Surrogate-model predictions

Crystal  Symmetry  Case  Method  Remark  Result
ferroelectric orthorhombic hafnium oxide  -  C(O)–S(O) pair  surrogate HSE06  -  complex binding energy (> 0 is attractive) for (C(O)–S(O))′′ formed from C(O)′′ + S(O)× 0.28 eV
4H-SiC  P63mc  K on C's site next to interstitial O  estimated HSE06  -  complex binding energy (> 0 is attractive) for (K(C)–Oᵢ)•• formed from K(C)•• + Oᵢ× 2 eV
diamond cubic Si  Fd-3m  Au on Si's site next to Cr on Si's site  ML-HSE06  shallow levels aren't counted  ε(0/1−) − Ev 0.75 eV
baddeleyite (zirconia)  -  Ba(Zr)–Sr(Zr) pair  ML-predicted HSE06  -  complex binding energy (> 0 is attractive) for (Ba(Zr)–Sr(Zr))′′ formed from Ba(Zr)× + Sr(Zr)′′ 0.93 eV